Learned estimates of DFT results for materials that may not exist (not simulated directly).

formula; symmetry; system; functional; diffusion energy barrier [eV]
CdGa₄P₄Se; No. 160; Cd diffusing interstitially, ion charge: 2, path: the easiest; ML-r2SCAN on a learned potential's paths; 0.29
Co₃FeSi₄; No. 146; V_Fe migration, path: the easiest; ML-r2SCAN on a learned potential's paths; 3.02
Mo₃N₄; No. 62; V_N migration, ion charge: -3, path: the easiest; ML-HSE06 on a learned potential's paths; 2.19
BeP₄; No. 14; V_Be migration, ion charge: 2, path: the easiest; ML-r2SCAN on a learned potential's paths; 2.25
CaIn₂Sn₂; No. 164; Sn diffusing interstitially, path: the easiest; ML-r2SCAN on a learned potential's paths; 0.31
In2FeSb3; I-4m2; Sb migration by the interstitial mechanism, path: the easiest; ML-r2SCAN+rVV10 on a learned potential's paths; 0.36
InCo7Bi8O24; P-1; Co migration by the vacancy mechanism, charge: 2, path: the easiest; ML-r2SCAN on a learned potential's paths; 2.37
AgBaInSeTe₂; No. 63; Ag diffusing interstitially, ion charge: 1, path: the easiest; ML-r2SCAN+rVV10 on a learned potential's paths; 0.26
AgIrMg₅; No. 123; Ag diffusing interstitially, path: the easiest; ML-r2SCAN on a learned potential's paths; 0.43
C₃Zn₂; No. 12; V_Zn migration, ion charge: 2, path: the easiest; ML-HSE06 on a learned potential's paths; 0.65
CuF₇Sb; No. 74; V_Cu migration, ion charge: 2, path: the easiest; ML-HSE06 on a learned potential's paths; 1.36
CoO₆TbTe; No. 149; V_Tb migration, ion charge: 3, path: the easiest; ML-HSE06 on a learned potential's paths; 3.18
Ca₃In₂O₆; No. 139; Ca diffusing interstitially, ion charge: 2, path: the easiest; ML-HSE06 on a learned potential's paths; 0.50
O₇Si₂Y₂; No. 131; V_Y migration, ion charge: 3, path: the easiest; ML-HSE06 on a learned potential's paths; 2.03
AsLaSSc; No. 160; S diffusing interstitially, path: the easiest; ML-r2SCAN+rVV10 on a learned potential's paths; 1.07
SeZn; No. 216; V_Zn migration, ion charge: 2, path: the easiest; ML-r2SCAN on a learned potential's paths; 1.23
Al₆Ca₄O₁₂Po; No. 217; V_Po migration, ion charge: 2, path: the easiest; ML-r2SCAN on a learned potential's paths; 1.76
BaF₄Zn; No. 36; V_Ba migration, ion charge: 2, path: the easiest; ML-r2SCAN+U on a learned potential's paths; 1.64
As₂Ba₄Se; No. 55; V_Se migration, ion charge: -2, path: the easiest; ML-HSE06 on a learned potential's paths; 1.64
Ge₃O; No. 167; O diffusing interstitially, path: the easiest; ML-r2SCAN on a learned potential's paths; 0.69
Dy₄O₁₂Zr₃; No. 2; V_Dy migration, ion charge: 3, path: the easiest; ML-HSE06 on a learned potential's paths; 2.84
Ac2V2CdO9; C2/m; Cd migration by the vacancy mechanism, charge: 2, path: the easiest; ML-HSE06 on a learned potential's paths; 1.50
CuK₂P; No. 63; Cu diffusing interstitially, ion charge: 1, path: the easiest; ML-HSE06 on a learned potential's paths; 0.39
K₂S₄U; No. 139; V_S migration, ion charge: -2, path: the easiest; ML-HSE06 on a learned potential's paths; 0.56